Estimates for ideal, clean interfaces

compound, functional, remark, work of interfacial separation [J m⁻²]
P6₃/mmc Ta₃AlC₂(0001)/Fm-3m NaI(110) stack, ML-estimated r²SCAN+rVV10, this method failed a lab check: work of separation, 1.02
R-3c Ni₃C(10-14)/P4₂/mnm SnO₂(100) stack, ML-estimated r²SCAN+rVV10, this method failed a lab check: work of separation, 1.9
Pm-3m TmAu(110)/Pnnm RuP₂(001) stack, ML-estimated r²SCAN+rVV10, this method failed a lab check: work of separation, 3.09
P2₁3 PtAl(100)/Fm-3m Au(100) stack, ML-estimated r²SCAN+rVV10, -, 2.47
I4/mcm Nb5Si3(110) on P63/mmc Zn(0001), ML-estimated r²SCAN+rVV10, -, 3.29
P6322 Ni3N(0001) on Fd-3m LuRh2(111), ML-estimated r²SCAN+rVV10, -, 4.31
I4₁/amd WB(001)/Pbcn Mo₂C(111) stack, ML-estimated r²SCAN+rVV10, -, 4.08
Pm-3m Ti₃AlN(100)/I4/mcm Ta₂B(211) stack, ML-estimated r²SCAN+rVV10, -, 3.98